1. CuBr(111)A/Si(111) heterojunction, lattice match 2: ML-r2SCAN+rVV10 with HSE06 band edges valence band step from the substrate to the film -0.5 eV
2. MgO(100)/Gd2Ti2O7(100) heterojunction: ML-r2SCAN+rVV10 with HSE06 band edges (remark: 4f levels left out) valence band step from the substrate to the film 0.6 eV
3. Ga7Te10(01-12)/NaBiO3(0001) heterojunction: ML-r2SCAN+rVV10 with HSE06 band edges valence band step from the substrate to the film 2.6 eV
4. F-43m AlSb(111)B on 4H SiC(11-20): ML-r2SCAN+rVV10 with HSE06 band edges valence band step from the substrate to the film 1.0 eV